Machine-learning estimates, not calculations

With ML-predicted HSE, we obtain for the germanium-chlorine pair (Ge_In–Clᵢ) in cubic In₂O₃ a pairing energy for Ge_In[+] + Clᵢ[+] ⇌ (Ge_In-Clᵢ)[2+] (isolated defects minus complex) of -0.14 eV. With estimated HSE, we obtain for the silver-manganese pair (Ag_Al–Mn_Al) in rhombohedral AlLaO₃ a pairing energy for Fermi level at the valence band maximum (isolated defects minus complex) of -0.29 eV.